## NbPt2 contact to c-BN(110)
ML-r2SCAN with HSE06 band edges results
remark: this method failed a lab check
φBn: 3.14 eV

## CdS4Sc2 (space group No. 11), temperature: 300
ML-DFT-r2SCAN results
direction-averaged phonon thermal conductivity of the isotopically pure crystal at 300 K from the Boltzmann transport equation with r2SCAN: 2.58 W/mK

## MgO4Sc2 (space group No. 63)
ML-DFT-r2SCAN results
direction-averaged phonon thermal conductivity of the isotopically pure crystal at 300 K from the Boltzmann transport equation with r2SCAN: 7.0 W/mK

## C6H8N2OS (space group P21/c)
ML-DFT-r2SCAN results
remark: without LO-TO splitting
highest-frequency Γ mode without LO–TO splitting: 3312 1/cm

## IrLaSn5 (space group No. 123)
ML-DFT-r2SCAN results
ωp: 4.12 eV

## a-Si0.82Ba0.11Al0.07O0.64N0.81
ML-r2SCAN with HSE06's shift results
remark: a learned potential made the glass; this method failed a lab check
estimated optical band gap (Tauc): 4.82 eV

## monolayer ZrNCl on NbC(100)
ML-r2SCAN+rVV10 with HSE06 band edges results
remark: this method failed a lab check
φBn: 0.06 eV

## a-Lu2O3–Al2O3–HfO2 (33.3 mol% Lu2O3, 33.3 mol% Al2O3, 33.3 mol% HfO2)
ML-r2SCAN+rVV10 results
remark: a learned potential made the glass
density: 7.25 g/cm3

## PrScO3(001) [Pnma]/WSe2(0001) [P63/mmc]
ML-r2SCAN+rVV10 results
remark: this method failed a lab check
W_sep: 0.40 J m⁻²

## UAu2Al (space group Pnma)
ML-DFT-r2SCAN results
formation energy: -0.47 eV per atom

## Ba2Pt2S6 (space group No. 14)
ML-r2SCAN and r2SCAN+rVV10 results
low-frequency dielectric constant: 13.9

## BeO(0001)A [P63mc]/InP(110) [F-43m] interface
ML-r2SCAN+rVV10 with HSE06 band edges results
VBO (film relative to the substrate): -3.49 eV

## Li2O7S2 (space group No. 62)
ML-GW (G₀W₀@r2SCAN) results
estimated band-gap energy: 10.34 eV

## Al5V (space group No. 65), (100)-oriented surface
ML-DFT-r2SCAN results
electron work function: 4.28 eV

## SrPt5Al3 (space group Cmcm)
ML-DFT-r2SCAN results
formation energy: -1.01 eV per atom

## HfLi3S8Sc3 (space group No. 166), Al atom occupying a Hf lattice site (Al(Hf)), growth conditions most conducive to defect formation
ML-r2SCAN with HSE06 band edges results
remark: further charges may be stable
energy of defect formation with the Fermi level at the gap centre: 0.43 eV

## GeO2 (space group No. 19), (013)-oriented surface
ML-DFT-r2SCAN results
γ_surf: 1.16 J m⁻²

## amorphous Al90Na10 oxynitride with 52% N
ML-DFT-r2SCAN results
remark: a learned potential made the glass
εs: 9.2

## Ag (space group No. 225), dilute V solute
ML-DFT-r2SCAN results
enthalpy of dissolution of the solute from its elemental form: 1.01 eV

## FeO6SnTi (space group No. 113)
ML-r2SCAN+U and HSE06 results
low-frequency dielectric constant: 49.1

## Cd4O3S9Sn2Zr2 (space group No. 146), 300 K
ML-DFT-r2SCAN results
phonon thermal conductivity of the isotopically pure crystal: 2.49 W/mK

## AlGa2N5Sr3 (space group No. 31)
ML-DFT (LDA) results
G: 57 GPa

## Ba2InLaO5 (space group No. 194), (0001)-oriented surface, from the bulk band edges
ML-DFT-r2SCAN results
valence band maximum below the vacuum level: 4.14 eV

## CeCuLiS3 (space group No. 11), vacant Cu site (Va(Cu)), growth conditions most conducive to defect formation
ML-r2SCAN with HSE06 band edges results
remark: further charges may be stable
energy of defect formation with the Fermi level at the gap centre: 0.47 eV

## Y2CuAg (space group Fm-3m)
ML-DFT-r2SCAN results
intrinsic resistivity at 300 K: 23.0 uOhm cm

## In2MnZn3 (space group No. 123)
ML-DFT-r2SCAN results
ωp: 6.04 eV

## ScAs contact to Cd2SeTe(001)
ML-DFT-r2SCAN results
interface energy: 0.12 J m⁻²

## a-Ni48Ta6Si46 (at.%)
ML-DFT-r2SCAN results
remark: a learned potential made the glass
density: 7.15 g/cm3

## Al4Ga2Sr (space group No. 140), neutral vacant Al site (Va(Al)), Al-rich
ML-DFT-r2SCAN results
energy of formation: 0.69 eV

## Fm-3m ErSb(100) on F-43m BAs(110)
ML-r2SCAN+rVV10 with HSE06 band edges results
remark: this method failed a lab check; 4f levels left out
φBn: 1.30 eV

## Ga7Nb17Ti8 (space group No. 225), (331)-oriented surface
ML-DFT-r2SCAN results
γ_surf: 2.09 J m⁻²

## double perovskite O6SbScSr2 (space group No. 14), (11-1)-oriented surface
ML-DFT-r2SCAN results
γ_surf: 1.41 J m⁻²